{"formula": "BiMgO3", "sg": "P21/c", "xc": "ML-r²SCAN", "formation energy [eV/atom]": -1.80}
{"formula": "TeSnON glass (27.7 at.% Te, 11.3 at.% Sn, 26.8 at.% O and 34.1 at.% N)", "xc": "ML-r²SCAN+rVV10", "remark": "a learned potential made the glass", "density [g/cm³]": 5.32}
{"formula": "tetragonal Sc2MnAlC (scandium manganese aluminum carbide)", "sg": "#123", "xc": "ML-r²SCAN", "plasma frequency [eV]": 2.61}
{"formula": "rhombohedral LiBe4P3 (lithium beryllium phosphide)", "sg": "#166", "case": "(0001)-oriented surface", "xc": "ML-r²SCAN+rVV10", "surface energy [J/m2]": 0.62}
{"formula": "BaTiO3", "sg": "P4mm", "case": "O migration by the vacancy mechanism, charge: -2, path: the easiest", "xc": "ML-r²SCAN on a learned potential's paths", "migration barrier [eV]": 0.54}
{"formula": "Ta2As", "sg": "P-31m", "case": "(11-21) surface", "xc": "ML-r²SCAN", "adsorption energy of O by r2SCAN [eV]": -2.77}
{"formula": "monoclinic ThHfN2Se", "sg": "#11", "xc": "ML-r²SCAN", "formation energy [eV/atom]": -2.03}
{"formula": "monoclinic Cs2LaF5 (cesium lanthanum fluoride)", "sg": "#6", "xc": "ML-DD-r²SCANH with spin-orbit coupling", "estimated band gap [eV]": 11.00}
{"formula": "monoclinic Sr2La3Te5Pt5", "sg": "#12", "xc": "ML-HSE06", "estimated band gap [eV]": 0.00}
{"formula": "orthorhombic BaCu2SiS10", "sg": "#36", "xc": "ML-r²SCAN+rVV10, quasi-harmonic to first order", "mean linear thermal expansion at 300 K by r2SCAN [10⁻⁶/K]": 15.3}
{"formula": "Sc3TiP4", "sg": "Cmmm", "xc": "ML-r²SCAN", "formation energy [eV/atom]": -1.58}
{"formula": "tetragonal V4Co5Sb5 (vanadium cobalt antimonide)", "sg": "#115", "xc": "ML-HSE06", "estimated band gap [eV]": 1.01}
{"formula": "orthorhombic SrIn2AsP", "sg": "#62", "xc": "ML-r²SCAN+rVV10", "remark": "without LO-TO splitting", "highest zone-center phonon [cm-1]": 284}
{"formula": "P6_3mc CdSe(10-10)/I-42d CuInSe2(110)", "xc": "ML-r²SCAN+rVV10", "remark": "this method failed a lab check", "work of separation [J/m²]": 0.48}
{"formula": "1L WS2 with a Ta0.6Tb0.4O2.1 overlayer", "xc": "ML-r²SCAN with hybrid band edges", "remark": "a learned potential made the glass; this method failed a lab check; 4f levels left out", "electron barrier [eV]": 1.52}
{"formula": "silicon zirconium aluminum oxide glass (Zr/(Si+Zr+Al) = 0.22, Al/(Si+Zr+Al) = 0.06)", "xc": "ML-r²SCAN", "remark": "a learned potential made the glass", "static dielectric constant": 5.99}
{"formula": "NbIr3/diamond(110) interface", "xc": "ML-r²SCAN", "interface energy [J/m²]": 4.62}
{"formula": "P6_3/mmc Ti2AlN(0001)/P6_3/mmc Pr(0001)", "xc": "ML-r²SCAN+rVV10", "remark": "this method failed a lab check", "work of separation [J/m²]": 2.95}
{"formula": "InGaAs (In content 31.25%)/HgCdS (Hg content 25%) heterojunction grown on InP(110)", "xc": "ML-HSE06+SOC", "remark": "this method failed a lab check", "electron barrier from the first layer into the second [eV]": -0.12}
{"formula": "ZrW2/GaP(110) interface", "xc": "ML-r²SCAN", "interface energy [J/m²]": 0.08}
{"formula": "H17C13N13O2F", "sg": "P-1", "xc": "ML-r²SCAN+rVV10", "hole mass [m_e]": 12.5}
{"formula": "La2Ti2Si2O11", "sg": "C2/m", "xc": "ML-r²SCAN", "bulk modulus [GPa]": 147}
{"formula": "monoclinic Sr2CoMnO6 (strontium cobalt manganese oxide)", "sg": "#12", "case": "(110)-oriented surface, from the bulk band edges", "xc": "ML-HSE06", "ionization potential [eV]": 5.48}
{"formula": "orthorhombic silicon", "sg": "#63", "case": "substitutional Al impurity", "xc": "ML-DD-RSH-CAM", "remark": "further charges may be stable", "transition level above valence band (0/-1) [eV]": 0.01}
{"formula": "Mg7TiNb12Zn4", "sg": "P-6m2", "xc": "ML-r²SCAN", "shear modulus [GPa]": 36.0}
{"formula": "Ni-Hf-Al glass (13 at.% Hf and 8 at.% Al, balance Ni)", "xc": "ML-r²SCAN", "remark": "a learned potential made the glass", "density [g/cm³]": 9.91}
{"formula": "CaFeCoSi2", "sg": "P4/mmm", "xc": "ML-r²SCAN", "plasma frequency [eV]": 2.69}
{"formula": "Te-Si-S glass (36 at.% Si and 27 at.% S, balance Te)", "xc": "ML-r²SCAN", "remark": "a learned potential made the glass", "static dielectric constant": 7.7}
{"formula": "monoclinic lanthanum diarsenide", "sg": "#14", "case": "Ge-on-As substitution", "xc": "ML-DD-RSH-CAM", "remark": "further charges may be stable", "transition level above valence band (0/-1) [eV]": 0.10}
{"formula": "amorphous Hf0.6Y0.4O1.8 on monolayer WSe2", "xc": "ML-r²SCAN with hybrid band edges", "remark": "a learned potential made the glass; this method failed a lab check", "electron barrier [eV]": 2.14}
{"formula": "orthorhombic Ba4MnTiO8 (barium manganese titanium oxide)", "sg": "#65", "xc": "ML-HSE06", "electronic permittivity": 4.75}
{"formula": "NbPd3 on GaN(10-10)", "xc": "ML-r²SCAN", "interface energy [J/m²]": 1.33}